Machine-learning estimates, not calculations

| Formula | Functional | Separation work [J/m²] |
|---|---|---|
| Fm-3m NbN(100) on P4/mmm FeNi(001) | ML-r2SCAN+rVV10 | 2.93 |